Properties predicted by machine learning for known or invented materials (not simulated directly).

Q: What does ML-r2SCAN meta-GGA give for Sm2CuGe3 (space group P3m1)?
A: The density ρ is 7.68 g/cm3.